| Crystal | Space group | System | Method | Remark | (−/0) acceptor level above the valence band [eV] |
|---|---|---|---|---|---|
| Bi2DyO4I | P4/mmm, #123 | N on the O site | ML-r2SCAN with HSE06 band edges | further charges may be stable; 4f levels left out | 0.81 |
| tellurium | P3121, #152 | N on a lattice site | ML-HSE06 | further charges may be stable | 0.02 |